These notes report only estimates from a machine-learned model of what the named methods would give, not calculations or measurements. Some random noise has been added.

If ML-predicted HSE06 is used for SiGe (F-43m) with substitutional W on the Si site sitting right next to Sr on the Ge sublattice, the resulting neutral complex binding energy is 2.48 eV.
Note that the ML-predicted HSE06 binding energy (energy released when two neutral defects form a neutral pair) for silicon with interstitial Cu sitting right next to a substitutional Cr atom is about 2.88 eV.
For Hf at an interstitial site paired with substitutional As on the Si site at nearest-neighbour distance in SiGe, ordered as zinc blende (the real alloy is random) (remark: all defects neutral), the pair binding energy expected from ML-predicted HSE06 is 0.67 eV.
For the Li_i defect attached to the Sn3V complex in Ge (Fd-3m), we find the ML-predicted HSE06 attachment energy (one extra neutral interstitial joining a neutral cluster, positive if bound) to be 0.6 eV.
For the nearest-neighbour configuration of the Nb_i defect and one Cr atom in an interstitial position in silicon, the ML-predicted HSE06 neutral-state binding energy is about 1.1 eV.
According to ML-predicted HSE06, the pair binding energy (energy of the isolated neutral defects minus that of the neutral pair) for Sr substituting for Si immediately neighbouring an interstitial vanadium atom in Si (Fd-3m) equals 2.4 eV.
The ML-predicted HSE06 total complex binding energy (summed formation energies of the neutral constituents minus that of the neutral cluster) for a single Sb2AsV defect in Ge is 5.0 eV.
Q: What is the ML-predicted HSE06 pair binding strength (energy by which the neutral pair lies below its separate neutral constituents) for the Co_Si substitutional defect with Co occupying one Si site as its nearest neighbour in silicon? A: 0.5 eV.
Q: What is the ML-predicted HSE06 neutral-pair binding energy (positive when the pair is more stable than its separate neutral parts) for Ta at an interstitial site as a nearest neighbour of Li occupying one Si site in SiGe (F-43m)? A: 2.3 eV.
ML-predicted HSE06 pair binding energy (energy of the isolated neutral defects minus that of the neutral pair) for the Ni-on-Si substitution next to Mn at an interstitial site in SiGe, ordered as zinc blende (the real alloy is random): 1.9 eV.
Going by ML-predicted HSE06, the pairwise binding energy for the 1NN complex of a single P atom replacing Si with one Zn atom in an interstitial position in SiGe (remark: all defects neutral) should be about 0.6 eV.
The short answer is that the ML-predicted HSE06 defect binding energy (pair and separate parts all uncharged, positive means bound) for F occupying one Ge site paired with an extra Co atom between lattice sites at nearest-neighbour distance in SiGe, ordered as zinc blende (the real alloy is random) is 2.5 eV.
If ML-predicted HSE06 is used for a single Br atom replacing Ge and an extra H atom between lattice sites side by side in SiGe (F-43m) (remark: all defects neutral), the resulting defect-defect binding energy is 1.6 eV.
